## a-(Ga2O3)0.96(La2O3)0.04
ML-r2SCAN+rVV10 results
remark: a learned potential made the glass
Young's modulus (Y): 114 GPa

## a-Al59Ta33H8 (at.%, 2.889 g/cm3)
ML-r2SCAN+rVV10 results
remark: a learned potential made the glass
Young's modulus (Y): 196 GPa

## a-(HfO2)0.7(SiO2)0.18(TiO2)0.12
ML-r2SCAN+rVV10 results
remark: a learned potential made the glass
Young's modulus (Y): 127 GPa

## amorphous As33S32Te35
ML-r2SCAN+rVV10 results
remark: a learned potential made the glass
Young's modulus (Y): 17.3 GPa

## amorphous C46H36Y15N3 at 1.893 g/cm³
ML-r2SCAN+rVV10 results
remark: a learned potential made the glass
Young's modulus (Y): 100 GPa

## amorphous Ge26Si6Te60Se8
ML-r2SCAN+rVV10 results
remark: a learned potential made the glass
Young's modulus (Y): 20.0 GPa

## a-(SnO2)0.795(Ta2O5)0.17(GeO2)0.035
ML-r2SCAN+rVV10 results
remark: a learned potential made the glass
Young's modulus (Y): 115 GPa

## amorphous Te57Ag35Zr8 oxide
ML-r2SCAN+rVV10 results
remark: a learned potential made the glass
Young's modulus (Y): 43.0 GPa

## a-Si46N31O15H8 (at.%, 2.369 g/cm3)
ML-r2SCAN+rVV10 results
remark: a learned potential made the glass
Young's modulus (Y): 128 GPa

## amorphous Ca48Nb18La12Si22 alloy (at.%)
ML-r2SCAN results
remark: a learned potential made the glass; the modulus is about 15% above a fully relaxed glass's
Young's modulus (Y): 33.8 GPa

## amorphous La42Si38H20 oxide
ML-r2SCAN+rVV10 results
remark: a learned potential made the glass
Young's modulus (Y): 73 GPa

## amorphous Al85Nb15 oxide
ML-r2SCAN+rVV10 results
remark: a learned potential made the glass
Young's modulus (Y): 151 GPa

## a-(SiO2)0.477(ZrO2)0.386(B2O3)0.08(K2O)0.057
ML-r2SCAN+rVV10 results
remark: a learned potential made the glass
Young's modulus (Y): 64 GPa

## a-Sn40Ge10Se50 (at.%)
ML-r2SCAN+rVV10 results
remark: a learned potential made the glass
Young's modulus (Y): 26.7 GPa

## a-Ge24Sb44Te9S23 (at.%)
ML-r2SCAN+rVV10 results
remark: a learned potential made the glass
Young's modulus (Y): 31.2 GPa

## a-Te0.9Si0.1O0.8N0.8
ML-r2SCAN+rVV10 results
remark: a learned potential made the glass
Young's modulus (Y): 42.8 GPa